Properties predicted by machine learning for real and hypothetical materials (not first-principles results).

When PtSn3Ni7GaCa7 [Cm, No. 8] is calculated with ML-r²SCAN, the width of hyperbolic range is 0.00 eV.